Machine-learning estimates, not calculations

Compound	Functional	Work of separation [J/m²]
SrO (100)/cubic C (110)	ML-r2SCAN+rVV10	0.61